Machine-learning estimates.

[ML-DFT (r2SCAN)] Zr4Co3B2Ir9 (#225): Poisson coefficient = 0.312
[ML-r2SCAN+U] RuBa4O6 (#167): Poisson coefficient = 0.301
[ML-r2SCAN+rVV10] BaSrNiAu (I-4): Poisson coefficient = 0.309
[ML-DFT (r2SCAN)] SnZn2La6 (#189): Poisson coefficient = 0.329
[ML-DFT (r2SCAN)] U3Sb6Os (P63/mcm): Poisson coefficient = 0.277
[ML-DFT (r2SCAN)] CsBeVS3 (Pnma): Poisson coefficient = 0.248
[ML-DFT (r2SCAN)] Bi7Nb3O18 (P1): Poisson coefficient = 0.241
[ML-DFT (r2SCAN)] Ni3Cr2Ca (#123): Poisson coefficient = 0.267
[ML-r2SCAN+U] ScLiRb2F6 (#166): Poisson coefficient = 0.268
[ML-DFT (r2SCAN)] CaBa2Ge (#11): Poisson coefficient = 0.247
[ML-r2SCAN+rVV10] CdLaCsS3 (#8): Poisson coefficient = 0.273
[ML-DFT (r2SCAN)] GaIrHf (#63): Poisson coefficient = 0.321
[ML-r2SCAN+U] VIn3BO2F9 (Cm): Poisson coefficient = 0.304
[ML-DFT (r2SCAN)] Ga5TaCr (#123): Poisson coefficient = 0.294
[ML-DFT (r2SCAN)] PtLi2Se2 (#36): Poisson coefficient = 0.323
[ML-DFT (r2SCAN)] AlYBa2O5 (#137): Poisson coefficient = 0.277